Estimates, from a fitted model

Columns: ML-estimated volume per atom V₀ [Å³]; ML-estimated thermal conductivity [W/(cm K)]; ML-estimated Young's modulus [GPa]
NiHoSi = 16.74 0.14 167
MoHgHCl5O2 = 21.7 0.0065 18.6
SbBrF6 = 17.59 0.014 18.4
MnH4O6Br2N2 = 13.35 0.013 22.7
NdAgSe2 [P21/c, monoclinic] = 24.7 0.009 65
AgKCl2 [Cmcm, orthorhombic] = 25.6 0.0077 23.7
Al2IrSi3 = 15.27 0.14 199
H4K2O5V = 12.01 0.012 38.4
SmCuW2O7.76Se0.24 = 13.22 0.018 104
KScAs2H2S8 [C2/c] = 22.5 0.012 25.5
Rb3SbO4 = 21.0 0.015 35.1
Cu2K = 21.4 0.55 40.5
AgIn2O3Br = 16.82 0.025 68
Na4Tl2P3O12 = 12.75 0.020 70
AgH8C2O4F2Cl [P21/c, monoclinic] = 10.37 0.0077 17.7
PrK3F6 = 18.85 0.016 41.2